| Formula | Symmetry | System | Functional | Result |
|---|---|---|---|---|
| Y3Mg9Sc7Ni | Cmcm | (010) surface | ML-r2SCAN meta-GGA | *OH adsorption energy ΔE from r2SCAN -2.58 eV |
| YCuPbSiS₄ (100) surface | Pna2₁ | - | an ML model of the study of adsorption in HSE06 (starting from r²SCAN's structures) | E_ads of CO (HSE06) -0.53 eV |